Sr3Nb6ReAu5 (C2221) was studied in ML-DFT-r2SCAN, where its minimum principal-axis bare plasma energy ħω_p,min equals 1.84 eV.
Within ML-DFT-r2SCAN, V12Co (R-3m) is found to have a cell volume per atom of 13.4 Å3/atom.
Er3Co2Al4 (C2/m) was studied in ML-DFT-r2SCAN, where its elastic tensor component C13 equals 39 GPa.
V6Cu2Bi2O21 (Fmm2) was studied in ML-r2SCAN and HSE06, where its highest thickness coupling coefficient k_t² equals 3.44 %.
CrAs6H18I7 (C2/m) was studied in ML-r2SCAN+U+rVV10, where its logarithmic volume derivative of the magnetic moment equals 0.05.
BaSc2Se4 (Pnma) was studied in ML-r2SCAN+rVV10, where its hole density-of-states effective mass equals 0.82 m₀.
Within ML-DFT-r2SCAN, Al2SnO4F2 (Pnma) (300 K) is found to have a mode-heat-capacity-weighted average anharmonic linewidth as a percentage of frequency of 1.35.
Within ML-r2SCAN+rVV10, K2ZrSb2Se6 (P-1) (300 K) is found to have a phonon thermal conductivity κph in grains of size 100 nm of 0.68 W/mK.
Within ML-DFT-r2SCAN, Ca2SnTe3 (I4/mmm) is found to have a magnetic moment of 0.000 Bohr magnetons per atom.
the rhombohedral Bi2GeTe4 (0001)/trigonal Cs2PtC2 (10-10) interface was studied in ML-r2SCAN+rVV10 with HSE06 band edges, where its electron barrier from Cs2PtC2 into Bi2GeTe4 equals -2.08 eV.
Tl2OsCl6 (R3m) was studied in ML-r2SCAN+U+rVV10, where its estimated volume deformation potential of the band gap aV equals 0.89 eV.
BiAuGa2 (C2/m) was studied in ML-DFT-r2SCAN, where its elastic tensor component C12 equals 49 GPa.
Within ML-r2SCAN with HSE06 band edges, H in an interstitial position in Be16SnGe15As32 (P-4) (at the defect's most favorable μ limit) (remark: further charges may be stable) is found to have a defect formation energy of the +1 charge state for EF at the valence band edge of 1.37 eV.
LaCa2Sb2 (P-3m1) was studied in ML-r2SCAN+rVV10, where its DOS(EF) (with SOC) equals 0.583 per eV per atom.
Within ML-r2SCAN+rVV10, BaPdS2 (Cmcm) (300 K) is found to have a κL,c of 2.55 W/mK.
SrZn2P2 (C2221) (at 300 K) was studied in ML-DFT-r2SCAN, where its coherence contribution to lattice thermal conductivity in percent equals 5.3.